Machine-learning estimates, not calculations

Nb3B2 (100) [P4/mbm]/SrTiO3 (100) [Pm-3m] interface by surrogate r2SCAN+rVV10 (remark: this method failed a lab check: work of separation) → separation work 2.3 J m⁻²
Ag2GeS3 (010) [Cmc2_1]/HfSiO4 (100) [I4_1/amd] interface by surrogate r2SCAN+rVV10 → separation work 0.4 J m⁻²
P-3m1 Nd2O2Se(01-11) on F-43m ZnS(110) by surrogate r2SCAN+rVV10 → separation work 0.7 J m⁻²
NbN (10-11) [P-6m2]/GaP (110) [F-43m] interface by surrogate r2SCAN+rVV10 (remark: this method failed a lab check: work of separation) → separation work 2.3 J m⁻²
HgPo (100) [Fm-3m]/Cu2ZnGeSe4 (001) [I-42m] interface by surrogate r2SCAN+rVV10 (remark: this method failed a lab check: work of separation) → separation work 0.6 J m⁻²
CuAu (001) [P4/mmm]/W2C (101) [Pbcn] interface by surrogate r2SCAN+rVV10 → separation work 4.2 J m⁻²
Pm-3m VIr3(100) on I41/a CaWO4(101) by surrogate r2SCAN+rVV10 (remark: this method failed a lab check: work of separation) → separation work 1.1 J m⁻²
Pm-3m BaMoO3(110) on Fm-3m Ag(110) by surrogate r2SCAN+rVV10 → separation work 1 J m⁻²